ML estimates for possibly hypothetical materials (not calculations)

At the ML-r²SCAN level, GaPd₈Ca₃ (space group R3m, No. 160) shows a plasma frequency of 3.33 eV.
At the ML-r²SCAN level, Au₁₁Ag₉Ti₁₈ (space group P4/mmm, No. 123) shows a plasma frequency of 3.10 eV.
At the ML-r²SCAN level, Zr₆N₅ (space group P4/mmm, No. 123) shows a plasma frequency of 4.67 eV.
At the ML-r2SCAN+rVV10 level, ScTe₂ (space group P4/nmm, No. 129) shows a plasma frequency of 4.64 eV.
According to ML-r2SCAN+rVV10, ZrHf₂InS₆ (space group P3̄1m, No. 162) has a plasma frequency of 2.36 eV.
According to ML-r²SCAN, PtNb₆Te₄ (space group Cmcm, No. 63) has a plasma frequency of 2.09 eV.
According to ML-r²SCAN, Rh₂BaGe₂ (space group Fddd, No. 70) has a plasma frequency of 2.62 eV.
At the ML-r²SCAN level, YMg2Au4Zn (space group R-3m) shows a plasma frequency of 5.81 eV.
According to ML-r²SCAN, Li3Ag4Sn2 (space group C2/m) has a plasma frequency of 5.39 eV.
According to ML-r²SCAN, Cu2Au4AlSn (space group R-3m) has a plasma frequency of 7.29 eV.
At the ML-r²SCAN level, Ca₃Tb₆Si₆Sn₃Ge₂ (space group P1, No. 1) shows a plasma frequency of 2.35 eV.
According to ML-r²SCAN, Au2PdGa (space group Fmmm) has a plasma frequency of 5.77 eV.